1. SrHfO<sub>3</sub>/KTaO<sub>3</sub> heterostructure, pseudomorphic on PbHf<sub>0.75</sub>Ti<sub>0.25</sub>O<sub>3</sub>(001): an ML model of a dielectric-dependent hybrid + spin-orbit coupling (remark: this method failed a lab check) valence band offset ΔE<sub>v</sub> (positive if lower in KTaO<sub>3</sub>) -0.41 eV
2. Y<sub>0.5</sub>La<sub>0.5</sub>GaO<sub>3</sub>/Sr<sub>0.5</sub>Ba<sub>0.5</sub>TiO<sub>3</sub> heterostructure, pseudomorphic on SrTiO<sub>3</sub>(001): an ML model of a dielectric-dependent hybrid + spin-orbit coupling (remark: this method failed a lab check) valence band offset ΔE<sub>v</sub> (positive if lower in Ba<sub>0.5</sub>Sr<sub>0.5</sub>TiO<sub>3</sub>) -0.45 eV
3. β-Al<sub>0.25</sub>In<sub>0.5</sub>Ga<sub>1.25</sub>O<sub>3</sub>/β-Ga<sub>1.25</sub>Al<sub>0.75</sub>O<sub>3</sub> heterostructure, pseudomorphic on β-Al<sub>0.75</sub>In<sub>0.25</sub>GaO<sub>3</sub>(001): an ML model of a dielectric-dependent hybrid + spin-orbit coupling (remark: this method failed a lab check) valence band offset ΔE<sub>v</sub> (positive if lower in β-Al<sub>0.75</sub>Ga<sub>1.25</sub>O<sub>3</sub>) 0.24 eV
4. KNb<sub>0.75</sub>Ta<sub>0.25</sub>O<sub>3</sub>/SrSn<sub>0.25</sub>Zr<sub>0.75</sub>O<sub>3</sub> heterostructure, pseudomorphic on PbZr<sub>0.75</sub>Sn<sub>0.25</sub>O<sub>3</sub>(001): an ML model of a dielectric-dependent hybrid + spin-orbit coupling (remark: this method failed a lab check) valence band offset ΔE<sub>v</sub> (positive if lower in SrZr<sub>0.75</sub>Sn<sub>0.25</sub>O<sub>3</sub>) 0.77 eV
5. β-Ga<sub>0.5</sub>Al<sub>1.5</sub>O<sub>3</sub>/β-Ga<sub>0.75</sub>Al<sub>1.25</sub>O<sub>3</sub> heterostructure, pseudomorphic on β-Ga<sub>2</sub>O<sub>3</sub>(010): an ML model of a dielectric-dependent hybrid + spin-orbit coupling (remark: this method failed a lab check) valence band offset ΔE<sub>v</sub> (positive if lower in β-Al<sub>1.25</sub>Ga<sub>0.75</sub>O<sub>3</sub>) -0.06 eV
6. β-Ga<sub>2</sub>O<sub>3</sub>/β-Ga<sub>0.75</sub>Al<sub>1.25</sub>O<sub>3</sub> heterostructure, pseudomorphic on β-Al<sub>0.5</sub>In<sub>0.5</sub>GaO<sub>3</sub>(001): an ML model of a dielectric-dependent hybrid + spin-orbit coupling (remark: this method failed a lab check) valence band offset ΔE<sub>v</sub> (positive if lower in β-Al<sub>1.25</sub>Ga<sub>0.75</sub>O<sub>3</sub>) 0.20 eV
7. KTaO3/Ba0.5Sr0.5ZrO3 on SrTiO3(001): an ML model of a dielectric-dependent hybrid + spin-orbit coupling (remark: this method failed a lab check) valence band offset ΔE<sub>v</sub> (positive if lower in Ba<sub>0.5</sub>Sr<sub>0.5</sub>ZrO<sub>3</sub>) 0.05 eV
8. PbTiO<sub>3</sub>/Ag<sub>0.5</sub>K<sub>0.5</sub>NbO<sub>3</sub> heterostructure, pseudomorphic on KTaO<sub>3</sub>(001): an ML model of a dielectric-dependent hybrid + spin-orbit coupling (remark: this method failed a lab check) valence band offset ΔE<sub>v</sub> (positive if lower in K<sub>0.5</sub>Ag<sub>0.5</sub>NbO<sub>3</sub>) 0.71 eV
9. BiScO<sub>3</sub>/Sr<sub>0.5</sub>Ba<sub>0.5</sub>GeO<sub>3</sub> heterostructure, pseudomorphic on PrScO<sub>3</sub>(001): an ML model of a dielectric-dependent hybrid + spin-orbit coupling (remark: this method failed a lab check) valence band offset ΔE<sub>v</sub> (positive if lower in Ba<sub>0.5</sub>Sr<sub>0.5</sub>GeO<sub>3</sub>) 0.59 eV
10. BaTiO<sub>3</sub>/Ba<sub>0.5</sub>Sr<sub>0.5</sub>Hf<sub>0.25</sub>Ti<sub>0.75</sub>O<sub>3</sub> heterostructure, pseudomorphic on Ba<sub>0.5</sub>Sr<sub>0.5</sub>Sn<sub>0.5</sub>Ge<sub>0.5</sub>O<sub>3</sub>(001): an ML model of a dielectric-dependent hybrid + spin-orbit coupling (remark: this method failed a lab check) valence band offset ΔE<sub>v</sub> (positive if lower in Ba<sub>0.5</sub>Sr<sub>0.5</sub>Hf<sub>0.25</sub>Ti<sub>0.75</sub>O<sub>3</sub>) 0.26 eV
11. β-Ga<sub>1.25</sub>Al<sub>0.75</sub>O<sub>3</sub>/β-Al<sub>1.5</sub>In<sub>0.25</sub>Ga<sub>0.25</sub>O<sub>3</sub> heterostructure, pseudomorphic on β-Al<sub>0.25</sub>Ga<sub>1.75</sub>O<sub>3</sub>(010): an ML model of a dielectric-dependent hybrid + spin-orbit coupling (remark: this method failed a lab check) valence band offset ΔE<sub>v</sub> (positive if lower in β-Al<sub>1.5</sub>In<sub>0.25</sub>Ga<sub>0.25</sub>O<sub>3</sub>) 0.22 eV
12. SrSnO<sub>3</sub>/Sr<sub>0.5</sub>Ba<sub>0.5</sub>ZrO<sub>3</sub> heterostructure, pseudomorphic on SrTiO<sub>3</sub>(001): an ML model of a dielectric-dependent hybrid + spin-orbit coupling (remark: this method failed a lab check) valence band offset ΔE<sub>v</sub> (positive if lower in Ba<sub>0.5</sub>Sr<sub>0.5</sub>ZrO<sub>3</sub>) -0.34 eV